Estimates, from a fitted model

compound | ML-estimated polycrystalline bulk modulus [GPa]
LaNi = 53
AuBiBr<sub>6</sub>I<sub>3</sub>Nd = 15
Cr<sub>4</sub>O = 170
Ge<sub>2</sub>HInO<sub>6</sub> = 80
Ba<sub>2</sub>CaO<sub>8</sub>Tl<sub>2</sub>Zn<sub>2</sub> = 100
Zr2GaC [P63/mmc] = 140
BaCe<sub>0.36</sub>Y<sub>0.64</sub>O<sub>2.925</sub> = 100
Y2SrAl2O7 = 180
CaBe<sub>0.2</sub>Zn<sub>0.8</sub>Si<sub>2</sub>O<sub>6</sub> = 110
Sr<sub>0.92</sub>Ba<sub>0.08</sub>O = 90
BiH<sub>3</sub> = 13
V<sub>0.1</sub>Mo<sub>0.9</sub> = 260
NdTe<sub>3</sub>Yb<sub>2</sub> = 46
monoclinic Na<sub>3</sub>NdO<sub>6</sub>Rh<sub>2</sub> [No. 14] = 110
HOTl = 16
Ga2Co3O6 = 200